Estimates for ideal, clean interfaces

CaIn2P2(0001) (P6_3/mmc) on GaAs(111)B (F-43m) by ML-r2SCAN+rVV10 → work of separation 1.65 J/m²
WB(001) (I4_1/amd) on Pr(0001) (P6_3/mmc) by ML-r2SCAN+rVV10 → work of separation 3.25 J/m²
Hf3Al3C5(0001) (P6_3/mmc) on B13C2(0001) (R-3m) by ML-r2SCAN+rVV10 → work of separation 3.37 J/m²
Fm-3m Ag(100) on Fm-3m Ni(100) by ML-r2SCAN+rVV10 → work of separation 2.92 J/m²
PrMg(100) (Pm-3m) on LaZn5(10-10) (P6/mmm) by ML-r2SCAN+rVV10 → work of separation 2.34 J/m²
Fm-3m LuS(100) on P63/mmc TiSe(10-10) by ML-r2SCAN+rVV10 → work of separation 0.81 J/m²
RuAl(100) (Pm-3m) on V2AlC(0001) (P6_3/mmc) by ML-r2SCAN+rVV10 → work of separation 6.15 J/m²
Co(111) (Fm-3m) on Pt2Si3(0001) (P6_3/mmc) by ML-r2SCAN+rVV10 → work of separation 3.58 J/m²
TaNi2(110) (I4/mmm) on Cu(110) (Fm-3m) by ML-r2SCAN+rVV10 → work of separation 3.67 J/m²
CsCl(110) (Pm-3m) on Pb2ZrTiO6(100) (I4mm) [perovskite (110)] by ML-r2SCAN+rVV10 → work of separation 0.53 J/m²
TaB2(10-11) (P6/mmm) on Ga2O3(0001) (R-3c) by ML-r2SCAN+rVV10 (remark: this method failed a lab check: work of separation) → work of separation 1.31 J/m²
Zr3Te(100) (I-4) on CuAlO2(10-10) (P6_3/mmc) by ML-r2SCAN+rVV10 (remark: this method failed a lab check: work of separation) → work of separation 1.78 J/m²
NbC(100) (Fm-3m) on Sr4As2O(101) (I4/mmm) by ML-r2SCAN+rVV10 (remark: this method failed a lab check: work of separation) → work of separation 0.84 J/m²
Nb3Al2C(110) (P4_132) on Cu2GeTe3(010) (Imm2) by ML-r2SCAN+rVV10 → work of separation 2.28 J/m²
Ni(001) on N-ended Ta2N(0001) (ε-Fe2N structure) by ML-r2SCAN+rVV10 (remark: this method has passed no lab check, and failed one on pairs that react) → work of separation 3.25 J/m²
P63/mmc Re(0001) on P213 PdGa(110) by ML-r2SCAN+rVV10 → work of separation 3.64 J/m²
ScNiSb(110) (F-43m) on TiO2(101) (P4_2/mnm) by ML-r2SCAN+rVV10 → work of separation 1.59 J/m²
Ti3AlN(111) (Pm-3m) on AlB2(0001) (P6/mmm) by ML-r2SCAN+rVV10 → work of separation 5.86 J/m²
Ni2In3(10-10) (P-3m1) on ThO2(110) (Fm-3m) by ML-r2SCAN+rVV10 (remark: this method failed a lab check: work of separation) → work of separation 0.93 J/m²
I41md NbAs(001) on Im-3m Na(110) by ML-r2SCAN+rVV10 → work of separation 1.31 J/m²
LaRh(010) (Cmcm) on AgCoO2(0001) (P6_3/mmc) by ML-r2SCAN+rVV10 (remark: this method failed a lab check: work of separation) → work of separation 2.8 J/m²
Pm-3m ScAl3(111) on R-3m CdCl2(0001) by ML-r2SCAN+rVV10 (remark: this method failed a lab check: work of separation) → work of separation 0.27 J/m²
BaO(100) (Fm-3m) on DyCl3(001) (Cmcm) by ML-r2SCAN+rVV10 → work of separation 0.35 J/m²
Cmcm YGe3(010) on I4/mcm Ta2B(001) by ML-r2SCAN+rVV10 → work of separation 4.33 J/m²